Surrogate-model predictions for materials that may not exist:

[an ML model of an optimally tuned hybrid with spin-orbit coupling] O9 Sc4 Sr3 (space group No. 148): predicted band gap = 6.19 eV
[ML-DFT (r2SCAN)] LiPtAlS2 (space group Cmc21) (remark: without LO-TO splitting): highest zone-center phonon = 491 cm-1
[ML-r²SCAN+rVV10 with HSE06 band edges] Cmcm ZrGe2(010) on C2/m GaTe(20-1) (remark: this method failed a lab check): electron barrier = 0.64 eV
[ML-DFT (r2SCAN)] Ac2 K2 Mn2 O13 Si1 Ti2 (space group No. 2), temperature: 300: mean lattice thermal conductivity with one isotope of each element at 300 K by the Boltzmann equation in r2SCAN = 2.55 W/(m K)
[ML-r²SCAN+rVV10 with HSE06 band edges] tetragonal NbTe₄(100) on a 6H SiC(0001)B substrate (remark: this method failed a lab check): electron barrier = 1.38 eV
[ML-r²SCAN with hybrid band edges] amorphous Ge₀.₅Ta₀.₅O₁.₉₃N₀.₂₁ on top of Ge₇Sn (remark: a learned potential made the glass; this method failed a lab check): electron barrier = 2.04 eV
[ML-r²SCAN+U+rVV10] Cl6 Fr1 Sn1 V1 (space group No. 149): hole mass = 3.6 m_e
[ML-DFT (r2SCAN)] lanthanum diiodide (LaI₂) (space group No. 164): shear modulus = 6.4 GPa
[ML-hybrid DFT (HSE06)] Se3 Sn1 Ti1 (space group No. 62), (111)-oriented surface, from the bulk band edges: ionization potential = 5.01 eV
[ML-DFT (r2SCAN)] Hg1 O4 Sc2 (space group No. 12): formation energy = -2.83 eV/atom
[ML-r²SCAN+rVV10 with HSE06 band edges] trigonal MgBr₂(0001)/orthorhombic CsS(011) interface: valence offset (film less substrate) = -4.44 eV
[ML-DFT (r2SCAN)] Y2MnCoGe2C (space group Cm): plasma frequency = 2.01 eV
[ML-DFT (r2SCAN)] Y5Ge2AsO12 (space group I4/mmm), (001) surface: ionization potential = 5.30 eV
[ML-r²SCAN+rVV10] ML α-In₂Se₃ (tetrahedral In down)/TaN(100) interface: unrelaxed work of separation = 2.85 J/m²
[ML-hybrid DFT (HSE06)] Ge20TeSe16S3 (space group Imm2), S vacancy (remark: further charges may be stable): transition level above valence band (0/-1) = 0.41 eV
[ML-DFT (r2SCAN)] Be2CeO4 (space group P4122): bulk modulus = 178 GPa